Machine-learning estimates, not calculations

{"compound": "ordered Hf0.5Zr0.5O2", "space_group": "No. 7", "system": "Y_Hf–Ti_Zr, an ordered alloy", "method": "surrogate DFT-HSE06", "Eb for Ti_Zr^{0} + Y_Hf^{0} ⇌ (Ti_Zr-Y_Hf)^{0} (positive if bound) [eV]": 0.26}
{"compound": "monoclinic HfO2", "system": "Te_O–Al_Hf", "method": "estimated DFT-HSE06", "remark": "shallow levels aren't counted", "(5+/3+) level relative to the valence band maximum [eV]": 1.12}
{"compound": "wurtzite AlN", "space_group": "No. 186", "system": "In_Al–As_N", "method": "ML-predicted DFT-HSE06", "Eb for Fermi level at the valence band maximum (positive if bound) [eV]": 0.39}
{"compound": "α-Al2O3", "space_group": "No. 167", "system": "P_O–Mg_Al", "method": "ML-predicted DFT-HSE06", "Eb for Mg_Al^{+} + P_O^{5+} ⇌ (Mg_Al-P_O)^{6+} (positive if bound) [eV]": 2.53}
{"compound": "wurtzite GaN", "space_group": "No. 186", "system": "Vac_N–Vac_N", "method": "estimated DFT-HSE06", "Eb for Fermi level at the valence band maximum (positive if bound) [eV]": -1.73}
{"compound": "zincblende GaAs", "system": "Sn_Ga–La_Ga", "method": "surrogate DFT-HSE06", "Eb for La_Ga^{0} + Sn_Ga^{+} ⇌ (La_Ga-Sn_Ga)^{+} (positive if bound) [eV]": -0.01}
{"compound": "zincblende InP", "space_group": "No. 216", "system": "Te_P–F_P", "method": "surrogate DFT-HSE06", "Eb for F_P^{0} + Te_P^{+} ⇌ (F_P-Te_P)^{+} (positive if bound) [eV]": 0.62}
{"compound": "ZrO2", "space_group": "P42/nmc", "system": "C migration by the interstitial mechanism, tetragonal, charge -2", "method": "ML-predicted DFT-r2SCAN", "migration barrier [eV]": 1.52}
{"compound": "beta-SiC", "system": "Zn_C–Bi_C", "method": "ML-estimated DFT-HSE06", "Eb for Fermi level at the valence band maximum (positive if bound) [eV]": 0.22}
{"compound": "β-Ga2O3", "space_group": "No. 12", "system": "interstitial vanadium atom adjacent to a substitutional C impurity at the Ga site", "method": "surrogate DFT-HSE06", "remark": "shallow levels aren't counted", "(4+/3+) level relative to the valence band maximum [eV]": 1.81}
{"compound": "c-Si", "system": "Co_i–Sb_Si", "method": "ML-predicted DFT-HSE06", "Eb for Sb_Si^{+} + Co_i^{0} + e⁻ ⇌ (Sb_Si-Co_i)^{0} (positive if bound) [eV]": 0.06}
{"compound": "WC-type TaN", "system": "vacancy-mediated Ni diffusion on the N sublattice", "method": "ML-DFT-r2SCAN", "migration barrier [eV]": 4.67}